| compound | space group | case | method | remark | result |
|---|---|---|---|---|---|
| Pb1 Se1 | Cmcm | F substituting for Se (FSe) | ML-r2SCAN with HSE06 band edges | further charges may be stable | charge-state transition level (+/0) referenced to the VBM 1.16 eV |
| a-S-Ge-Ga-Si (37 at.% Ge, 12 at.% Ga and 4 at.% Si, balance S) | - | - | ML-r2SCAN+D3 | a learned potential made the glass | formation energy -0.27 eV/atom |
| C15 MgCu2(100) contact to tetragonal ScVO4(101) | - | - | ML-r2SCAN+rVV10 with HSE06 band edges | this method failed a lab check | Schottky barrier height for electrons 0.27 eV |
| ScTi5Pt6 | Pmm2 | - | ML-r²SCAN | - | Drude plasma energy ħΩ_p 3.15 eV |
| orthorhombic Rb2ZnCl4(010) with a tetragonal BiOF(001) overlayer | - | - | ML-r2SCAN+rVV10 with HSE06 band edges | - | valence-band offset (BiOF minus Rb2ZnCl4) 0.23 eV |
| amorphous Mo86B14 oxynitride with 50% N | - | - | ML-r2SCAN with HSE06's shift | a learned potential made the glass; this method failed a lab check | predicted optical band gap Eg from the Tauc plot 2.85 eV |
| (011) Ca2 P3 Rh3 surface | Immm | - | ML-BEEF-vdW, on RPBE's structures | - | ΔE_ads of N* (DFT, BEEF-vdW) -0.02 eV |
| Cs4 F10 Hg3 | I4/mmm | - | ML-r²SCAN | - | electronic contribution to the dielectric constant from r2SCAN 2.77 |